Approximate values from a learned model for materials that may not exist (not simulated directly).

At the ML-r²SCAN level, the Ca–Zn antisite pair in Ca2Zn2CdHg2 [C2/m] (charge: 0) shows a defect formation energy E_form of a closely spaced antisite pair of 1.37 eV.